Surrogate-model predictions

compound	functional	remark	work of separation [J/m²]
Ta₃AlC₂ (0001) deposited on TiN (100)	surrogate r2SCAN+rVV10	-	2.86
δ-NbN (100) deposited on ScNiSb (100)	surrogate r2SCAN+rVV10	this method failed a lab check: work of separation	1.83
CaTi₂O₄ (001) deposited on Ti₃O (0001)	surrogate r2SCAN+rVV10	-	2.96
HoHg (111) deposited on Rb₂Te (111)	surrogate r2SCAN+rVV10	this method failed a lab check: work of separation	0.6
W₂C (010) deposited on SnO₂ (100)	surrogate r2SCAN+rVV10	this method failed a lab check: work of separation	3.16
PdCoO₂ (01-15) deposited on CsGeI₃ (11-20)	surrogate r2SCAN+rVV10	this method failed a lab check: work of separation	0.95
V₃B₄ (001) deposited on Rb₂P₃ (001)	surrogate r2SCAN+rVV10	this method failed a lab check: work of separation	0.36
I4/mmm WSi2(101) on P63/m Nb3Se4(10-10)	surrogate r2SCAN+rVV10	-	1.59